All values below are estimates from a machine-learned model of what the named method would give, not calculations or measurements. Some random noise has been added.

Note on Se substituting for Si at the interface of Si(110) with an overlayer of Ir (remark: an idealized interface): interfacial dopant segregation energy with ML-r2SCAN is -2.5 eV.
We consider interstitial Fe at the interface between V3Pd and Si(111) (remark: an idealized interface), for which the ML-r2SCAN bulk-to-interface segregation energy is -2.7 eV.
Property: interfacial dopant segregation energy; system: Ga on the Ge sublattice placed at the LaSi-on-Ge(110) interface (remark: an idealized interface); ML-r2SCAN value: 0.0 eV.
The table lists the ML-r2SCAN solute segregation energy (energy with the dopant at its preferred interface site less that with it in the semiconductor) for a single C interstitial where VPt2 meets Si(110) (remark: an idealized interface) as about -2.15 eV.
In ML-r2SCAN, the interface segregation energy (lowest-energy interface site minus semiconductor bulk site) associated with a substitutional Sb atom at the interface between amorphous Si0.6Ca0.4O1.16N0.29 and SiGe(001) (remark: an idealized interface; a learned potential made the glass) is -0.79 eV.
Using ML-r2SCAN, we find that the bulk-to-interface segregation energy for one Zn atom in place of a host Si atom at the junction of Pt2Si and SiGe(110) (remark: an idealized interface) is -0.12 eV.
With exchange and correlation described by ML-r2SCAN, the interface segregation energy for In substituting for Si at an interface site in the Mo3Ge/SiGe(110) stack (remark: an idealized interface) is -0.8 eV.
Evaluating the best-site segregation energy for the N_i defect at the Ge(001) face beneath a layer of Sc (remark: an idealized interface) with ML-r2SCAN gives -3.42 eV.
Estimated segregation energy (minimum dopant energy over interface sites minus its energy within the semiconductor) for an interstitial Ta atom at the interface between Ti3Au and Si(001) (remark: an idealized interface) (ML-r2SCAN): -3.0 eV.
Within ML-r2SCAN, the solute segregation energy (energy with the dopant at its preferred interface site less that with it in the semiconductor) for a substitutional In atom at the buried interface of IrGe (MnP type)-covered Si(111) (remark: an idealized interface) comes to about -1.0 eV.
ML-r2SCAN predicts the interfacial segregation energy (energy at the preferred interface site, taking the semiconductor interior as zero) for the NiP3 (relaxed from COD 1526484)/Si(110) interface with an interstitial Hf atom (remark: an idealized interface) to be -3.2 eV.
With ML-r2SCAN, the minimum segregation energy (interface minus semiconductor interior, at the most favourable site) for the ZrGe2/Si(001) interface with interstitial Li (remark: an idealized interface) is -0.6 eV.
